Estimates for ideal, clean interfaces

I4/mcm Hf2Si(101) on I4/mmm PbF4(001) / ML-predicted r²SCAN+rVV10 (remark: this method failed a lab check: work of separation) / separation work 7.69 J m⁻²
hexagonal Ru(10-11) covered by cubic LaPb3(110) / ML-predicted r²SCAN+rVV10 / separation work 2.85 J m⁻²
SiO2(100) (P41212) covered by cubic Nb3Al2C(110) / ML-predicted r²SCAN+rVV10 (remark: this method failed a lab check: work of separation) / separation work 2.75 J m⁻²
Sr(001) on C-ended Ti3AlC(111) (antiperovskite structure) / ML-predicted r²SCAN+rVV10 (remark: this method has passed no lab check, and failed one on pairs that react) / ideal work of separation (W_sep) 2.19 J m⁻²
rhombohedral B13C2(0001) covered by cubic ScAl3(111) / ML-predicted r²SCAN+rVV10 / separation work 3.65 J m⁻²
cubic Al(111) covered by cubic Li(110) / ML-predicted r²SCAN+rVV10 / separation work 1.47 J m⁻²
rhombohedral Ca2Pt3O8(0001) covered by cubic BP(111)B / ML-predicted r²SCAN+rVV10 / separation work 2.47 J m⁻²
cubic RuAl(100) covered by orthorhombic ScGe(010) / ML-predicted r²SCAN+rVV10 / separation work 4.19 J m⁻²